| crystal | method | remark | hole barrier from the first layer into the second [eV] |
|---|---|---|---|
| junction between In0.8125Al0.1875As0.4375P0.5625 and AlAs0.125P0.6875Sb0.1875 on InP(001) | ML-HSE06 + spin-orbit coupling | this method failed a lab check | -0.08 |
| junction between Ga0.4375Al0.5625As and Si0.5Ge0.4375Sn0.0625 on GaAs(001) | ML-HSE06 + spin-orbit coupling | this method failed a lab check | -0.58 |
| junction between AlSb0.75As0.25 and Al0.9375Ga0.0625As0.5Sb0.5 on GaSb(110) | ML-HSE06 + spin-orbit coupling | this method failed a lab check | 0.07 |
| In0.4375Ga0.5625Sb/In0.25Al0.75As0.25Sb0.75 on In0.375Al0.625Sb(001) | ML-HSE06 + spin-orbit coupling | this method failed a lab check | 0.32 |
| junction between Cd0.625Hg0.375S and In0.8125Al0.1875As0.6875P0.3125 on GaSb(001) | ML-HSE06 + spin-orbit coupling | this method failed a lab check | -0.68 |
| junction between Ga0.6875In0.3125P and AlP0.125As0.875 on Zn0.875Cd0.125Se(001) | ML-HSE06 + spin-orbit coupling | this method failed a lab check | 0.21 |
| junction between Mg0.3125Hg0.6875Te and CdS on CdTe(001) | ML-HSE06 + spin-orbit coupling | this method failed a lab check | 0.88 |
| junction between Ga0.875In0.125P and ZnSe0.5S0.5 on InAs0.125P0.875(001) | ML-HSE06 + spin-orbit coupling | this method failed a lab check | 0.66 |
| junction between Ga0.4375In0.5625As and Zn0.9375Mg0.0625Se0.1875Te0.8125 on Ge(110) | ML-HSE06 + spin-orbit coupling | this method failed a lab check | 0.11 |
| junction between GaSb and In0.125Al0.875As0.125Sb0.875 on InP(001) | ML-HSE06 + spin-orbit coupling | this method failed a lab check | 0.46 |
| junction between Ga0.6875Al0.3125As and Ga0.625Al0.375P on GaAs(110) | ML-HSE06 + spin-orbit coupling | this method failed a lab check | 0.38 |
| junction between In0.0625Al0.125Ga0.8125N and Ga0.1875Al0.8125N on GaN(0001) | ML-HSE06 + spin-orbit coupling | this method failed a lab check | 0.44 |
| junction between GaAs and GaSb0.1875As0.8125 on InP(001) | ML-HSE06 + spin-orbit coupling | this method failed a lab check | -0.11 |
| junction between Ga0.375In0.625As and Al0.875In0.125As on GaAs(001) | ML-HSE06 + spin-orbit coupling | this method failed a lab check | 0.64 |
| In0.4375Ga0.5625Sb/In0.625Al0.375As0.5625Sb0.4375 on In0.3125Ga0.6875Sb(110) | ML-HSE06 + spin-orbit coupling | this method failed a lab check | 0.45 |
| junction between In0.5625Al0.3125Ga0.125As and MgS0.375Se0.3125Te0.3125 on GaAs(110) | ML-HSE06 + spin-orbit coupling | this method failed a lab check | 1.04 |
| junction between AlSb0.3125As0.6875 and In0.125Ga0.875As0.4375Sb0.5625 on GaSb(110) | ML-HSE06 + spin-orbit coupling | this method failed a lab check | -0.49 |
| junction between Ga0.375In0.625P and In0.25Al0.75As0.6875Sb0.3125 on GaAs(110) | ML-HSE06 + spin-orbit coupling | this method failed a lab check | -0.70 |
| junction between Ga0.5In0.5Sb and Ga0.125In0.875As on In0.625Al0.375As(001) | ML-HSE06 + spin-orbit coupling | this method failed a lab check | 0.91 |
| junction between Si and Ga0.375In0.625P on GaAs(001) | ML-HSE06 + spin-orbit coupling | this method failed a lab check | 0.25 |
| junction between Al0.8125In0.1875Sb and InSb0.5P0.5 on InAs(001) | ML-HSE06 + spin-orbit coupling | this method failed a lab check | 0.07 |
| junction between ZnSe0.25S0.75 and Ga0.75In0.25P on GaP(001) | ML-HSE06 + spin-orbit coupling | this method failed a lab check | -0.89 |
| junction between GaSb0.1875As0.8125 and GaSb0.75P0.25 on AlAs(001) | ML-HSE06 + spin-orbit coupling | this method failed a lab check | -0.52 |
| junction between Al0.875In0.125P and Al0.5In0.5As on GaAs(110) | ML-HSE06 + spin-orbit coupling | this method failed a lab check | -0.81 |